# Surrogate-model predictions for possibly hypothetical materials (not calculations)

ML-r2SCAN meta-GGA predicts that Mn₂Au₃Al (space group P3̄m1) has a plasma frequency of 6.01 eV.

ML-r2SCAN meta-GGA gives TiNbNi₄Sb₂ (space group Cc) a plasma frequency of 2.13 eV.

ML-r2SCAN meta-GGA gives Sc₂Mo (space group I4/mmm) a plasma frequency of 3.10 eV.

ML-r2SCAN meta-GGA gives Sc₃Pt₁₃B₂ (space group P6/mmm) a plasma frequency of 3.59 eV.

ML-r2SCAN meta-GGA predicts that La₆MgZn₂₁Ge₉ (space group I4/mmm) has a plasma frequency of 2.92 eV.

ML-r2SCAN meta-GGA predicts that CaCo₂SbP (space group I4mm) has a plasma frequency of 3.84 eV.

ML-r2SCAN meta-GGA gives HoNi₁₁Ge₄BN (space group P4/nmm) a plasma frequency of 2.72 eV.

ML-r2SCAN+rVV10 predicts that SrPdAuBi₂ (space group Pmc2₁) has a plasma frequency of 3.23 eV.

ML-r2SCAN meta-GGA predicts that Sr2AgRh4Sb3 (space group P-4m2) has a plasma frequency of 3.38 eV.

ML-r2SCAN meta-GGA predicts that Y₄Ru₃Cu (space group P4/mmm) has a plasma frequency of 4.75 eV.

ML-r2SCAN meta-GGA predicts that Rh₄SnAs₃ (space group Pm) has a plasma frequency of 2.95 eV.

ML-r2SCAN meta-GGA predicts that Si₉Au₂Sb (space group P4/mmm) has a plasma frequency of 3.95 eV.

ML-r2SCAN meta-GGA gives Os₁₀GaB₃ (space group Fm3̄m) a plasma frequency of 3.21 eV.

ML-r2SCAN meta-GGA predicts that Ca₄PdAu₃ (space group Pmm2) has a plasma frequency of 4.39 eV.

ML-r2SCAN meta-GGA gives SrCa₂Ga₃ (space group Cmmm) a plasma frequency of 5.36 eV.

ML-r2SCAN meta-GGA gives Ce₂GaCu₆ (space group C2/m) a plasma frequency of 2.69 eV.

ML-r2SCAN meta-GGA predicts that ScAuCu₂ (space group Cmcm) has a plasma frequency of 4.39 eV.

ML-r2SCAN meta-GGA predicts that Sr₄RhGe (space group C2/c) has a plasma frequency of 1.90 eV.

ML-r2SCAN meta-GGA predicts that ZrCoSi (space group Imm2) has a plasma frequency of 1.87 eV.

ML-r2SCAN meta-GGA gives Pd₃AgAu (space group C2/m) a plasma frequency of 4.50 eV.

ML-r2SCAN meta-GGA predicts that Hf₃CSb (space group Cmcm) has a plasma frequency of 3.34 eV.

ML-r2SCAN meta-GGA predicts that MoMn3Pt12 (space group Cmmm) has a plasma frequency of 3.59 eV.

ML-r2SCAN, from the Fermi surface gives Hf₂Zr₄Cr₅As₈Se₄ (space group R3̄m) a mean plasma energy ħω_p of 2.47 eV.

ML-r2SCAN meta-GGA predicts that KAu₁₁Ga₂₀ (space group P4mm) has a plasma frequency of 5.18 eV.

ML-r2SCAN meta-GGA gives Mg₂ZnAl₂ (space group P4₂/mmc) a plasma frequency of 7.17 eV.

ML-r2SCAN meta-GGA predicts that K₄Mn₁₅S₂₁ (space group C2/m) has a plasma frequency of 0.95 eV.

ML-r2SCAN+rVV10 gives Sc6Se5S (space group C2/m) a plasma frequency of 2.94 eV.

ML-r2SCAN, from the Fermi surface predicts that BaMgPtAg (space group R3m) has a mean plasma energy ħω_p of 4.23 eV.

ML-r2SCAN meta-GGA predicts that Pd₅CuTa₄ (space group P4/mmm) has a plasma frequency of 5.54 eV.

ML-r2SCAN+rVV10 predicts that Tb₆HgSe₄ (space group Cmcm) has a plasma frequency of 2.52 eV.

ML-r2SCAN meta-GGA predicts that Ce6In3Ni4Rh2 (space group P4/mbm) has a plasma frequency of 1.72 eV.

ML-r2SCAN+U predicts that Gd3Ni2O6 (space group I4/mmm) has a plasma frequency of 2.33 eV.